Estimates for ideal, clean interfaces

| Compound | Functional | Work of separation [J/m²] |
|---|---|---|
| CaAgP (10-10) covered by TbN (100) | estimated r2SCAN+rVV10 | 1.28 |
| Gd2BiO2 (103) covered by NbSe2 (0001) | estimated r2SCAN+rVV10 | 1.06 |